Machine-learned estimates follow: all values approximate what the named method would give, and none is a calculation or measurement. Some random noise has been added.

What does ML-r2SCAN+rVV10 give for the work of separation after relaxation of Ti(0001) deposited over sulfur at an areal density of 11.4 nm^-2 on BaO-terminated BaZrO3(001) (remark: this method failed a lab check: a work of adhesion's change between two substrates)? about 1.1 J m⁻².
Next is a film of Sc(0001) on bixbyite-type In2O3(110) with carbon at a coverage of 0.53 ML at the interface (remark: this method failed a lab check: a work of adhesion's change between two substrates), where ML-r2SCAN+rVV10 puts the relaxed separation work at about 5.7 J m⁻².
With exchange and correlation described by ML-r2SCAN+rVV10, the relaxed work of separation (impurity left on the energetically preferred surface) for Sb(0001) deposited over fluorine at a dose of 8.9e14 cm^-2 on NaCl(001) (remark: this method failed a lab check: a work of adhesion's change between two substrates) is 0.2 J m⁻².
This section concerns the NiAl(110)-on-Ni2Si(210) interface carrying 2.4 atoms of chlorine per square nanometre (remark: this method has passed no lab check, and failed one on pairs that react), whose interfacial work of separation (both surfaces relaxed, impurity retained by the one that binds it more strongly) in ML-r2SCAN+rVV10 is about 1.29 J m⁻².
